Read every value below as a machine-learned estimate of what the stated method would give, not as a calculation or measurement. Some random noise has been added.

The ML-DFT-HSE06 prediction for the pairing energy for neutral defects (isolated defects minus complex) of an interstitial titanium atom complexed with substitutional calcium on the copper site in cuprite (Cu2O) is 1.4 eV.
The ML-DFT-HSE06 data give the binding energy E$_b$ (energy cost of separating the pair) for neutral pair from neutral constituents for the ($\mathrm{Nb_{Sc}}$ + $\mathrm{P_{O}}$) complex in cubic scandium oxide (Ia$\bar{3}$, No. 206) as about 3.5 eV.
The work of separation for Sc (0001) deposited over 1.30 ML of nitrogen on Si2N2O (110) (remark: not checked against measurements), according to ML-DFT-r2SCAN, is 1.9 J m⁻².
At the ML-DFT-r2SCAN level, the interfacial work of separation (both surfaces relaxed, impurity retained by the one that binds it more strongly) for an interface holding an amount of titanium equivalent to 2/3 ML between Rh (001) and baddeleyite-type HfO2 (-111) (remark: not checked against measurements) is 1.6 J m⁻².
Estimated pair binding energy (energy released on pairing) for neutral defects for the (Se$_{\mathrm{O}}$ + Ni$_{\mathrm{Si}}$) complex in hafnon (hafnium silicate) (ML-DFT-HSE06): 2.7 eV.
System: a film of Al (001) on Mg-terminated KMgF3 (001) with 8.9 oxygen atoms per square nanometre at the interface (remark: not checked against measurements); functional: ML-DFT-r2SCAN; relaxed separation energy per unit area: 0.7 J m⁻².
According to ML-DFT-HSE06, the interstitial-to-cluster binding energy for the vacancy-dopant cluster Sn2V in diamond-cubic Ge (Fd-3m) with a single platinum interstitial attached (remark: all defects neutral) equals 3.1 eV.
ML-DFT-HSE06 | the Mo–P complex (Moᵢ–P_O) in rutile stannic oxide (P4₂/mnm, No. 136) | binding energy for neutral pair from neutral constituents (positive if bound) | 3.03 eV
Property: binding energy Eb (neutral pair from neutral constituents, positive if bound); system: a pair made of lithium in an interstitial position and a substitutional ruthenium impurity in Si; ML-DFT-HSE06 value: 1.46 eV.
For reference, the ML-DFT-HSE06 binding energy (> 0 is attractive) for neutral pair from neutral constituents for a Ru–Ni defect pair (Ru_Ge–Ni_Ge) in zincblende Si0.5Ge0.5 (atomically ordered alloy) is 0.1 eV.
Evaluating the interstitial-to-cluster binding energy for an extra fluorine atom between lattice sites added to a vacant site bordered by four Bi in substitutional positions in diamond-cubic Ge (Fd-3m) (remark: all defects neutral) with ML-DFT-HSE06 gives 0.7 eV.
In the ML-DFT-HSE06 description of F on a lattice site paired with vanadium on a lattice site in diamond-cubic Ge (#227), the binding energy (positive if they attract) (between neutral defects) is 1.4 eV.
Based on ML-DFT-HSE06, the association energy for neutral defects (positive if bound) for a vacancy of Mo next to Hf on Mo's site in 2H-MoS2 (P63/mmc) is estimated at 0.11 eV.
Evaluating the bulk-to-interface transfer energy (dopant energy at the best interface site minus that in the semiconductor) for the boron interstitial at the plane of contact between Au3Zn and Si (111) (remark: an idealized interface) with ML-DFT-r2SCAN gives about -2.2 eV.
